# Predictions of a model fitted to DFT for materials that may not exist

## BaSc2Se4 (Pnma), Sn on Sc's site
ML-HSE06 results
remark: further charges may be stable
donor ionization energy (0/+1): 0.71 eV

## Sr₂Sn₂O₇ (Imma), Cl_O center
ML-r²SCAN with HSE06 band edges results
remark: further charges may be stable
donor ionization energy (0/+1): 0.29 eV

## V₂O₃(SeO₄)₂ (C2/c), F_O center
ML-HSE06 results
remark: further charges may be stable
donor ionization energy (0/+1): 1.48 eV

## BiGaO3 (I-4), Al on Bi's site
ML-r²SCAN with HSE06 band edges results
remark: further charges may be stable
donor ionization energy (0/+1): 3.27 eV

## B₄C (R3̄m), v_B center
ML-r²SCAN with HSE06 band edges results
remark: further charges may be stable
donor ionization energy (0/+1): 1.88 eV

## BeSnAs2 (P-3), As on Sn's site
ML-HSE06 results
remark: further charges may be stable
donor ionization energy (0/+1): 0.57 eV

## Ag₂GaCoO₄ (P3̄m1), Sr_Ag center
ML-r²SCAN with HSE06 band edges results
remark: further charges may be stable
donor ionization energy (0/+1): 0.12 eV

## BaZrO₃ (R3̄c), Sn_Zr center
ML-HSE06 results
remark: further charges may be stable
donor ionization energy (0/+1): 4.18 eV

## MgHoF₅ (C222₁), Fᵢ center
ML-HSE06 results
remark: further charges may be stable; 4f levels left out
donor ionization energy (0/+1): 8.41 eV

## Ba2Ti4O9F2 (C2/m), Cr on Ti's site
ML-HSE06 results
remark: further charges may be stable
donor ionization energy (0/+1): 2.57 eV

## ZnAu₂O₄ (I4₁/a), Cl_O center
ML-HSE06 results
remark: further charges may be stable
donor ionization energy (0/+1): 0.59 eV

## Bi₂Te₃ (C2/m), I_Te center
ML-HSE06 results
remark: further charges may be stable
donor ionization energy (0/+1): 0.00 eV

## PtGeSe (Pca21), Cl on Se's site
ML-DD-RSH-CAM results
remark: further charges may be stable
donor ionization energy (0/+1): 0.00 eV

## Ga3LaN4 (Cm), N on Ga's site
ML-HSE06 results
remark: further charges may be stable
donor ionization energy (0/+1): 1.24 eV

## CdTe (P6₃mc), Ca_Cd center
ML-HSE06 results
remark: further charges may be stable
donor ionization energy (0/+1): 1.88 eV

## ordered Mg₀.₅Zn₀.₅SnAs₂ (I4̄), Al_Mg center
ML-HSE06 results
remark: further charges may be stable
donor ionization energy (0/+1): 0.00 eV

## Sn₃OsO₈ (Immm), Hᵢ center
ML-r²SCAN with HSE06 band edges results
remark: further charges may be stable
donor ionization energy (0/+1): 0.38 eV

## BaYAuTeSe₂ (Cmcm), Sr_Au center
ML-HSE06 results
remark: further charges may be stable
donor ionization energy (0/+1): 0.04 eV

## Ca₆GaN₅ (P6₃/mcm), Gd_Ca center
ML-r²SCAN with HSE06 band edges results
remark: further charges may be stable; 4f levels left out
donor ionization energy (0/+1): 0.01 eV

## AgCuCdSiSe₄ (I4̄), Eu_Cd center
ML-HSE06 results
remark: further charges may be stable
donor ionization energy (0/+1): 1.02 eV

## Na₂S (Fm3̄m), N_S center
ML-HSE06 results
remark: further charges may be stable
donor ionization energy (0/+1): 2.36 eV

## AcScZn4Ag2S8 (Imma), Zr on Ac's site
ML-HSE06 results
remark: further charges may be stable
donor ionization energy (0/+1): 0.78 eV

## BaIn₂O₄ (P2₁/c), Nd_Ba center
ML-DD-RSH-CAM results
remark: further charges may be stable; 4f levels left out
donor ionization energy (0/+1): 0.19 eV